Crystal	Space group	Theory	Transport spin polarization [%]
Al$_4$NiSr	Pmma	ML-r²SCAN	18
CoMg$_3$Li$_8$	C2/m	ML-r²SCAN	27
Ni$_5$MnGa$_4$	P4/mmm	ML-r²SCAN	35
CoFeScGe$_2$	I$\bar{4}$m2	ML-r²SCAN	58
V$_4$EuRb$_2$O$_{12}$	P4/mmm	ML-r²SCAN	98
NiPd5Cu2	Pbam	ML-r²SCAN	36
Cu$_8$Fe$_8$ZnAl	I4/mmm	ML-r²SCAN	66
Hf2Co2Zn	Immm	ML-r²SCAN	19
TeVPt$_6$	P4/mmm	ML-r²SCAN	11
LaMn2In	Pmma	ML-r²SCAN	18
V9Ga2Co3Rh2N4	R3m	ML-r²SCAN	-1
Ir$_2$Ba$_4$O$_9$	P$\bar{3}$m1	ML-r²SCAN	-100
Lu2NiPd2	Immm	ML-r²SCAN	7
NbMnAgS$_4$	C2/c	ML-r²SCAN	53
IrPd$_5$Nb$_6$	Cmmm	ML-r²SCAN	2
Au$_3$Ir$_5$Sn$_3$Ag$_{19}$	Cmm2	ML-r²SCAN	15
AlCrRuPt	Pmmm	ML-r²SCAN	5
AlIn9FeO14	P63/mmc	ML-r²SCAN	-36
ZnTi$_2$NiLa$_8$	P2/m	ML-r²SCAN	1
RuSn$_8$Co$_3$Y$_{24}$	Immm	ML-r²SCAN	9
Al$_3$NiW$_{12}$	Pmmm	ML-r²SCAN	-6
AuNi$_5$S$_8$	F$\bar{4}$3m	ML-r²SCAN	84
GaPd$_{15}$Cr$_4$	P4/mmm	ML-r²SCAN	-5
PdRu$_5$Mn$_4$	P4/mmm	ML-r²SCAN	10
Eu6Sc9BrO15	P21212	ML-r²SCAN	8
Mn$_2$Mo	Cmcm	ML-r²SCAN	2
CoLa$_2$Ge$_2$	C2/m	ML-r²SCAN	22
NiCr$_3$V$_4$	Pmmm	ML-r²SCAN	-9
Mg5Ti28V5Fe42	C2	ML-r²SCAN	25
RhMnSrGe$_2$	I$\bar{4}$m2	ML-r²SCAN	32
TaMnFGa	F$\bar{4}$3m	ML-r²SCAN	-59
Ni$_2$NbB$_2$N	I4/mmm	ML-r²SCAN	4